Compound	Functional	Remark	ΔVth [V]
(Al,Ba)Ox-inserted amorphous SiO2/HfO2 (inserted cations: 75% Al, 25% Ba)	ML-r²SCAN	a learned potential made the glass; this method failed a lab check; the HfO2 is largely crystalline	-0.40
SiO2/HfO2 (amorphous, oxide dipole layer with C/Nb = 50/50, C + Nb dose: 3.6×10¹⁴ atoms/cm²)	ML-r²SCAN	a learned potential made the glass; this method failed a lab check; the HfO2 is largely crystalline	-0.35
amorphous SiO2/HfO2 with an oxide layer of 50% Li and 50% Ta	ML-r²SCAN	a learned potential made the glass; this method failed a lab check; the HfO2 is largely crystalline	-0.63
amorphous SiO2/HfO2 with an oxide layer of 75% Ba and 25% Ge	ML-r²SCAN	a learned potential made the glass; this method failed a lab check; the HfO2 is largely crystalline	-1.13
stack with Y oxide between amorphous SiO2 and amorphous HfO2 at a coverage of 10.9×10¹⁴ cations/cm²	ML-r²SCAN	a learned potential made the glass; this method failed a lab check; the HfO2 is largely crystalline	-0.39
(Nd,Sr)Ox-inserted amorphous SiO2/HfO2 (inserted cations: 75% Nd, 25% Sr)	ML-r²SCAN	a learned potential made the glass; this method failed a lab check; the HfO2 is largely crystalline	-0.77
amorphous SiO2/HfO2 with an oxide layer of 75% Ce and 25% Rb	ML-r²SCAN	a learned potential made the glass; this method failed a lab check; the HfO2 is largely crystalline	-0.74
(W,Be)Ox-inserted amorphous SiO2/HfO2 (inserted cations: 75% W, 25% Be)	ML-r²SCAN	a learned potential made the glass; this method failed a lab check; the HfO2 is largely crystalline	-0.08
(Ta,Th)Ox-inserted amorphous SiO2/HfO2 (inserted cations: 50% Ta, 50% Th)	ML-r²SCAN	a learned potential made the glass; this method failed a lab check; the HfO2 is largely crystalline	-0.25
(Mg,Sc)Ox-inserted amorphous SiO2/HfO2 (inserted cations: 75% Mg, 25% Sc)	ML-r²SCAN	a learned potential made the glass; this method failed a lab check; the HfO2 is largely crystalline	-0.31
stack with Sc oxide between amorphous SiO2 and amorphous HfO2 at a coverage of 10.9×10¹⁴ cations/cm²	ML-r²SCAN	a learned potential made the glass; this method failed a lab check; the HfO2 is largely crystalline	-0.12
(Ba,Na)Ox-inserted amorphous SiO2/HfO2 (inserted cations: 75% Ba, 25% Na)	ML-r²SCAN	a learned potential made the glass; this method failed a lab check; the HfO2 is largely crystalline	-1.45
(Cs,La)Ox-inserted amorphous SiO2/HfO2 (inserted cations: 50% Cs, 50% La)	ML-r²SCAN	a learned potential made the glass; this method failed a lab check; the HfO2 is largely crystalline	-1.35
(Dy,Cs)Ox-inserted amorphous SiO2/HfO2 (inserted cations: 75% Dy, 25% Cs)	ML-r²SCAN	a learned potential made the glass; this method failed a lab check; the HfO2 is largely crystalline	-0.74
SiO2/HfO2 (amorphous, oxide dipole layer with B/P = 50/50, B + P dose: 3.6×10¹⁴ atoms/cm²)	ML-r²SCAN	a learned potential made the glass; this method failed a lab check; the HfO2 is largely crystalline	-0.36
amorphous SiO2/HfO2 with an oxide layer of 50% Cs and 50% Ti	ML-r²SCAN	a learned potential made the glass; this method failed a lab check; the HfO2 is largely crystalline	-1.13